# Properties predicted by machine learning for known or invented materials

Compound	Symmetry	Theory	Electron polaron binding [meV]
Ba₇CaSb₄Au₄	P31m, #157	ML-r2SCAN+rVV10 and r2SCAN	14
Ga₂SiSe	I4̄2d, #122	ML-r2SCAN	7
BaAg₂SnSeS₃	P1, #1	ML-r2SCAN+rVV10 and r2SCAN	23
Na₂USnSe₄	P1̄, #2	ML-r2SCAN+rVV10 and r2SCAN	71
SrNb₂O₆	P6₃/mcm, #193	ML-r2SCAN+rVV10 and r2SCAN	330
BaLi₄Cd₄SiTe₉	Cc, #9	ML-r2SCAN+rVV10 and r2SCAN	20
Sn₂RuSe₆	P2₁/m, #11	ML-r2SCAN+rVV10 and r2SCAN	10
Ta₄Nb₆O₂₅	I4₁/acd, #142	ML-r2SCAN	212
CdIn₂GeP₄	P2/m, #10	ML-r2SCAN	10
Ca₂GeSe₆	P2/m, #10	ML-r2SCAN+rVV10 and r2SCAN	27
MgZn₂NF₃	P4/mmm, #123	ML-r2SCAN	121
CaSe₂O₅	C2/c, #15	ML-r2SCAN	244
BaAl₂Te₂S₂	Cccm, #66	ML-r2SCAN+rVV10 and r2SCAN	40
K₇ScZnNi₃Te₉	P1̄, #2	ML-r2SCAN+rVV10 and r2SCAN	40
La₆Y₂MgCd₃S₁₆	P2, #3	ML-r2SCAN+rVV10 and r2SCAN	69
Ba₄Ta₂AlGaO₁₂	P1̄, #2	ML-r2SCAN	251